# Values estimated by a neural network for known or invented materials (not first-principles results)

Sb (0001) grown on CaGeN2 (110) was studied in ML-r2SCAN+rVV10 (remark: this method failed a lab check), where its work of separation equals 0.6 J/m². Sb on As's site in PtSi3As2 (space group P1) was studied in ML-DD-RSH-CAM (remark: further charges may be stable), where its transition level above valence band (+1/0) equals 0.0 eV. the interface of BaSnO3 with La0.5Y0.5InO3, (001) orientation, at the in-plane lattice constant of BaSn0.75Ge0.25O3 was studied in an ML model of a dielectric-dependent hybrid + spin-orbit coupling (remark: this method failed a lab check), where its hole barrier from the first layer into the second equals -0.6 eV. Within ML-r2SCAN+rVV10, SrMg2As2 (0001) grown on Er2O2Se (0001) (remark: this method failed a lab check) is found to have a work of separation of 0.9 J/m². amorphous As49Sr29Al22 oxide was studied in ML-DFT (r2SCAN) (remark: a learned potential made the glass), where its formation energy equals -2.6 eV/atom. Within ML-DFT (r2SCAN), the (100) surface of MnRuSn (space group F-43m) is found to have a work function of 4.1 eV. MgBeTe2 (space group Pmn2_1, No. 31) was studied in ML-r2SCAN and r2SCAN+rVV10, where its static dielectric constant equals 8. A dilute solid solution of aluminum in Ga (space group I4_1/amd, No. 141) was studied in ML-DFT (r2SCAN), where its heat of solution from its element equals 0.3 eV. The (01-1) surface of Ga2AlSbTe6 (space group P1) was studied in ML-r2SCAN+rVV10, where its ionization potential equals 5.3 eV. amorphous 51Al2O3–25Ga2O3–24La2O3 (mol%) was studied in ML-r2SCAN+rVV10 (remark: a learned potential made the glass), where its Young's modulus equals 105 GPa. Within ML-DFT (r2SCAN), YIrCuGe2 (space group I-4m2, No. 119) is found to have an estimated band gap of 0.0 eV. SrCa3Mn8O16 (space group P2_1/m, No. 11) was studied in ML-r2SCAN+U (remark: without LO-TO splitting), where its highest zone-center phonon equals 704 cm-1.